These notes report only estimates from a machine-learned model of what the named methods would give, not calculations or measurements. Some random noise has been added.

The ML-predicted r²SCAN number for the best-site segregation energy of In occupying one Si site at the interface between Ti3Rh5 and SiGe (110) (remark: an idealized interface) is about -1.56 eV.
Question: For an interstitial Pt atom at the boundary between Si (100) and a film of Er (remark: an idealized interface), what is the segregation energy (dopant energy at the best interface site minus that inside the semiconductor) in ML-predicted r²SCAN? Answer: -3.33 eV.
For Ni at an interstitial site at the interface between TiC (rock salt) and Ge (111) (remark: an idealized interface), we find the ML-predicted r²SCAN dopant segregation energy (best interface site relative to the semiconductor interior, negative if the interface is preferred) to be about -1.0 eV.
The ML-predicted r²SCAN number for the dopant segregation energy of the ZrGe2 (C49)/SiGe (100) interface with an interstitial Cl atom (remark: an idealized interface) is about -3.8 eV.
For interstitial F at the interface between CuTe and Si (100) (remark: an idealized interface), ML-predicted r²SCAN gives the interfacial dopant segregation energy as -0.8 eV.
For the interface segregation energy for the Be-on-Si substitution at the interface of Si (111) with an overlayer of Hf3Si2 (remark: an idealized interface), the ML-predicted r²SCAN value is -1.8 eV.
For the bulk-to-interface transfer energy (dopant energy at the best interface site minus that in the semiconductor) for the S_i defect at the interface between YGa6 and SiGe (110) (remark: an idealized interface), the ML-predicted r²SCAN value is about -3.6 eV.
Evaluating the segregation energy per dopant atom for the Al interstitial at the interface that Si (110) forms with Cu (remark: an idealized interface) with ML-predicted r²SCAN gives about -2.21 eV.
Modelling Ga at a site normally held by Ge in the interfacial region of HfSi/Ge (110) (remark: an idealized interface) with ML-predicted r²SCAN, one finds that the dopant segregation energy (best interface site relative to the semiconductor interior, negative if the interface is preferred) is about -0.7 eV.
Within ML-predicted r²SCAN, the dopant segregation energy (positive if the dopant prefers the semiconductor interior to every interface site) for an interface between ScCo and Si (110) containing Cu at an interstitial site (remark: an idealized interface) comes to about -2.2 eV.
Turning to one In atom in place of a host Si atom at the TiGe2/Si (111) interface (remark: an idealized interface), the ML-predicted r²SCAN interfacial segregation energy amounts to -1.23 eV.
